1. V(110)/Sn-terminated CaSnO₃(010) interface: ML-r²SCAN+rVV10 with HSE06 band edges barrier height ΦBn 0.5 eV
2. Cu(111)/YTaO₄(1̄11) interface: ML-r²SCAN+rVV10 with HSE06 band edges barrier height ΦBn 1.8 eV
3. W(110)/polar orthorhombic hafnia-structured ZrO₂(110) interface: ML-r²SCAN+rVV10 with HSE06 band edges barrier height ΦBn 1.7 eV
4. Ir(001)/MoO₃(100) interface: ML-r²SCAN+rVV10 with HSE06 band edges barrier height ΦBn 0.4 eV
5. Ru(0001)/SrF₂(110) interface: ML-r²SCAN+rVV10 with HSE06 band edges barrier height ΦBn 3.9 eV
6. Sb(0001)/Li₂SiO₃(100) interface: ML-r²SCAN+rVV10 with HSE06 band edges barrier height ΦBn 4.4 eV
7. CuPd(110) on Y2SiO5(−111) (X2 oxyorthosilicate structure): ML-r²SCAN+rVV10 with HSE06 band edges barrier height ΦBn 3.4 eV
8. W(110)/zinc blende-structured SiC(110) interface: ML-r²SCAN+rVV10 with HSE06 band edges barrier height ΦBn 0.5 eV
9. Bi(0001)/Al₂SiO₅(001) interface: ML-r²SCAN+rVV10 with HSE06 band edges barrier height ΦBn 3.5 eV
10. Ru(0001)/YOF(0001) interface: ML-r²SCAN+rVV10 with HSE06 band edges barrier height ΦBn 3.1 eV
11. V(110)/LiCl(001) interface: ML-r²SCAN+rVV10 with HSE06 band edges barrier height ΦBn 2.8 eV
12. CoAl(110)/Zr-terminated SrZrO₃(010) interface: ML-r²SCAN+rVV10 with HSE06 band edges barrier height ΦBn 2.0 eV
13. CuPd(110)/CaF₂(110) interface: ML-r²SCAN+rVV10 with HSE06 band edges barrier height ΦBn 4.8 eV
14. CuPd(110)/Zr-terminated CaZrO₃(010) interface: ML-r²SCAN+rVV10 with HSE06 band edges barrier height ΦBn 2.7 eV
15. Zn(0001) on PbF2(110) (fluorite structure): ML-r²SCAN+rVV10 with HSE06 band edges barrier height ΦBn 2.1 eV
16. Sr(111)/ThO₂(111) interface: ML-r²SCAN+rVV10 with HSE06 band edges barrier height ΦBn 1.1 eV